Values estimated by a neural network for materials that may not exist (not simulated directly).

With ML-r2SCAN, from the Fermi surface, we obtain for orthorhombic IrBi₄Tb₃Li₄ (Amm2) a mean intraband plasma frequency of 1.49 eV. With ML-r²SCAN, we obtain for tetragonal InPd₂Ti₂ (P4₂/mnm) an ωp of 2.67 eV. With ML-r²SCAN, we obtain for tetragonal Co₅Zn₃Sc₂Mg₂Ca₃Ge₁₀ (I-4m2) an ωp of 1.98 eV. Calculations on tetragonal Ti₂HfAs₂ (P4/mbm) with ML-r²SCAN yield an ωp of 2.37 eV. With ML-r2SCAN, from the Fermi surface, we obtain for orthorhombic SnGaV₂ (Cmmm) a mean intraband plasma frequency of 3.21 eV. With ML-r²SCAN, we obtain for orthorhombic SnZn₅Y₆ (Immm) an ωp of 2.87 eV. With ML-r²SCAN, we obtain for orthorhombic Al₆Cu₆Th (Immm) an ωp of 4.76 eV. With ML-r²SCAN, we obtain for PrMnSi (P4/nmm) an ωp of 1.26 eV. With ML-r²SCAN, we obtain for tetragonal Hf₁₀TaSb₂Mo₈ (P-42m) an ωp of 3.44 eV. Calculations on monoclinic RuBi₂Zr₄Y₄ (C2/m) with ML-r²SCAN yield an ωp of 2.06 eV. With ML-r²SCAN, we obtain for orthorhombic Hg₂Pt₅Ti (Pbcn) an ωp of 3.01 eV. With ML-r2SCAN+rVV10, from the Fermi surface, we obtain for rhombohedral Mg₂La₂Te (R-3m) a mean intraband plasma frequency of 2.62 eV. With ML-r²SCAN, we obtain for cubic NbSnTe₂ (I4₁32) an ωp of 2.76 eV. With ML-r²SCAN, we obtain for triclinic Zn₃Zr₂₀RbS₁₆ (P-1) an ωp of 2.03 eV. Calculations on Mg6Pt5Al (Immm) with ML-r²SCAN yield an ωp of 6.04 eV. With ML-r²SCAN, we obtain for KCu4Zn3 (P4/mmm) an ωp of 6.25 eV.